Surrogate-model predictions

Formula & Symmetry & Case & Theory & Result \\
\hline
zircon-type ZrSiO4 & I4_1/amd & Ag_{i} diffusion, neutral charge state & ML-estimated HSE06 hybrid DFT & migration barrier 0.07 eV \\
monoclinic zirconium dioxide & - & Li substitutional on Zr complexed with a Zn substitutional on Zr & surrogate HSE06 hybrid DFT & binding energy (positive if they attract) (Li_Zr(-3) + Zn_Zr(-2) → Li_Zr–Zn_Zr(-5)) -0.8 eV \\